Surrogate-model predictions

estimated r2SCAN+rVV10 run on P63/mmc NiAs(10-11) on P63/mmc InSe(0001) (remark: this method failed a lab check: work of separation) finished: separation work = 0.67 J m⁻²
estimated r2SCAN+rVV10 run on Cmcm ScGe(010) on P43212 Cu2S(101) (remark: this method failed a lab check: work of separation) finished: separation work = 1.69 J m⁻²